Surrogate-model predictions

CuRhO2(10-14) (R-3m) on a BN(0001) (P63/mmc) substrate
functional: ML-predicted r2SCAN+rVV10
interface separation energy: 0.3 J m⁻²

P63/mmc Ti2AlN(0001) on Fd-3m HfW2(110)
functional: ML-predicted r2SCAN+rVV10
interface separation energy: 4.5 J m⁻²

ScAl3(110) (Pm-3m) on a Ni3Se2(10-11) (R32) substrate
functional: ML-predicted r2SCAN+rVV10
interface separation energy: 2.2 J m⁻²

BaNbO3(110) (Pm-3m) on a ThOTe(001) (P4/nmm) substrate
functional: ML-predicted r2SCAN+rVV10
remark: this method failed a lab check: work of separation
interface separation energy: 0.5 J m⁻²

Zr(10-11) (P63/mmc) on an AlB2(10-12) (P6/mmm) substrate
functional: ML-predicted r2SCAN+rVV10
interface separation energy: 5.2 J m⁻²

CuS2(100) (Pa-3) on a MgO(100) (Fm-3m) substrate
functional: ML-predicted r2SCAN+rVV10
remark: this method failed a lab check: work of separation
interface separation energy: 0.5 J m⁻²

Pnma Pt2Ge3(100) on P6/mmm SrPd5(0001)
functional: ML-predicted r2SCAN+rVV10
interface separation energy: 3.4 J m⁻²

Nb(110) (Im-3m) on a Zr2Se(100) (Pnnm) substrate
functional: ML-predicted r2SCAN+rVV10
interface separation energy: 2.9 J m⁻²

Hf3AlN(001) (Cmcm) on a NbP(101) (I41md) substrate
functional: ML-predicted r2SCAN+rVV10
interface separation energy: 4.7 J m⁻²

Ta3B2(100) (P4/mbm) on an YNiBi(100) (F-43m) substrate
functional: ML-predicted r2SCAN+rVV10
remark: this method failed a lab check: work of separation
interface separation energy: 3.4 J m⁻²

MoGe2(001) (Pnma) on a Ti2N(110) (P42/mnm) substrate
functional: ML-predicted r2SCAN+rVV10
interface separation energy: 4.2 J m⁻²

MoO2(100) (P42/mnm) on a CrB(010) (Cmcm) substrate
functional: ML-predicted r2SCAN+rVV10
interface separation energy: 2.8 J m⁻²

Cmcm ScGe(010) on P63/mmc Ti2AlN(10-10)
functional: ML-predicted r2SCAN+rVV10
interface separation energy: 1.3 J m⁻²

W(110) deposited on RuB2(110) (ruthenium diboride structure)
functional: ML-predicted r2SCAN+rVV10
remark: this method has passed no lab check, and failed one on pairs that react
work of interfacial separation per unit area: 5.2 J m⁻²

ZrSi(111) (Cmcm) on an In(001) (I4/mmm) substrate
functional: ML-predicted r2SCAN+rVV10
interface separation energy: 1.5 J m⁻²

CoPt(001) (P4/mmm) on a ZnSe(111)A (F-43m) substrate
functional: ML-predicted r2SCAN+rVV10
remark: this method failed a lab check: work of separation
interface separation energy: 2 J m⁻²

Y(0001) deposited on NbC(110) (rock salt structure)
functional: ML-predicted r2SCAN+rVV10
remark: this method has passed no lab check, and failed one on pairs that react
work of interfacial separation per unit area: 4.3 J m⁻²

Pb(111) (Fm-3m) on a Ni(100) (Fm-3m) substrate
functional: ML-predicted r2SCAN+rVV10
interface separation energy: 2.8 J m⁻²

LaPt2(111) (Fd-3m) on a Li2O(111) (Fm-3m) substrate
functional: ML-predicted r2SCAN+rVV10
remark: this method failed a lab check: work of separation
interface separation energy: 1.4 J m⁻²

R-3 YI3(0001) on Fm-3m Ar(111)
functional: ML-predicted r2SCAN+rVV10
interface separation energy: 0.1 J m⁻²

CoGe(001) (C2/m) on a TaIr3(110) (Pm-3m) substrate
functional: ML-predicted r2SCAN+rVV10
interface separation energy: 5.1 J m⁻²

Ta2B(001) (I4/mcm) on a NdOBr(001) (P4/nmm) substrate
functional: ML-predicted r2SCAN+rVV10
remark: this method failed a lab check: work of separation
interface separation energy: 0.7 J m⁻²

YGe3(001) (Cmcm) on a Ti2AlN(0001) (P63/mmc) substrate
functional: ML-predicted r2SCAN+rVV10
interface separation energy: 3.6 J m⁻²

P-6m2 TaN(10-11) on Cmce CoGe2(110)
functional: ML-predicted r2SCAN+rVV10
interface separation energy: 3.8 J m⁻²

Ag(001) deposited on OsO2(110) (rutile structure)
functional: ML-predicted r2SCAN+rVV10
remark: this method has passed no lab check, and failed one on pairs that react
work of interfacial separation per unit area: 1.5 J m⁻²

Pm-3m LaPd3(100) on Pa-3 CuS2(100)
functional: ML-predicted r2SCAN+rVV10
interface separation energy: 2.6 J m⁻²

Ru(0001) on Ta3N5(110) (pseudobrookite structure)
functional: ML-predicted r2SCAN+rVV10
remark: this method failed its lab check
work of interfacial separation per unit area: 2.3 J m⁻²

K2PdCl6(110) (Fm-3m) on a La3TaO7(001) (Cmcm) substrate
functional: ML-predicted r2SCAN+rVV10
interface separation energy: 0.9 J m⁻²

Ni3N(0001) (P6322) on a Zr5Si3(0001) (P63/mcm) substrate
functional: ML-predicted r2SCAN+rVV10
interface separation energy: 4.4 J m⁻²

IrGe4(0001) (P3121) on an YRh2(110) (Fd-3m) substrate
functional: ML-predicted r2SCAN+rVV10
interface separation energy: 3.5 J m⁻²

Sc(0001) deposited on MgWO4(010) (wolframite structure)
functional: ML-predicted r2SCAN+rVV10
remark: this method failed a lab check: a work of adhesion's change between two substrates
work of interfacial separation per unit area: 2.8 J m⁻²

Pd(001) deposited on TiSi2(001) (C54 structure)
functional: ML-predicted r2SCAN+rVV10
remark: this method has passed no lab check, and failed one on pairs that react
work of interfacial separation per unit area: 4.5 J m⁻²